Estimates for ideal, clean interfaces

Formula & Theory & Remark & Work of separation [J m⁻²] \\
\hline
film of hexagonal SrCuAs(10-10) on chalcopyrite MgGeAs$_{2}$(001) & estimated r2SCAN+rVV10 & - & 1.35 \\
film of fluorite-type NiSi$_{2}$(111) on cubic YB$_{6}$(111) & estimated r2SCAN+rVV10 & - & 1.73 \\
Pnma TiSi(001) on P21/c Ba2Bi2O5(100) & estimated r2SCAN+rVV10 & this method failed a lab check: work of separation & 1.41 \\
film of hexagonal Ru(10-11) on cubic RuGe(100) & estimated r2SCAN+rVV10 & this method failed a lab check: work of separation & 4.35 \\
film of hexagonal LiPd(10-11) on fcc Au(111) & estimated r2SCAN+rVV10 & - & 2.45 \\
film of cubic YMg(110) on tetragonal MgF$_{2}$(110) & estimated r2SCAN+rVV10 & this method failed a lab check: work of separation & 0.92 \\
film of tetragonal Hf$_{3}$Si$_{2}$(100) on cubic Ta$_{3}$Al$_{2}$C(100) & estimated r2SCAN+rVV10 & - & 5.12 \\
film of CaCu5-type ThIr$_{5}$(10-10) on δ-Ni$_{2}$Si(100) & estimated r2SCAN+rVV10 & - & 4.04 \\
Pm-3m NdHg(110) on P21/c Pt5Se4(001) & estimated r2SCAN+rVV10 & - & 2.34 \\
film of fcc Ag(100) on wurtzite CuI(10-10) & estimated r2SCAN+rVV10 & this method failed a lab check: work of separation & 0.87 \\
film of monoclinic Nb$_{2}$O$_{5}$(100) on rhombohedral AlF$_{3}$(0001) & estimated r2SCAN+rVV10 & - & 1.22 \\
film of hexagonal NiSb(10-10) on CsCl-type PrCd(100) & estimated r2SCAN+rVV10 & - & 2.51 \\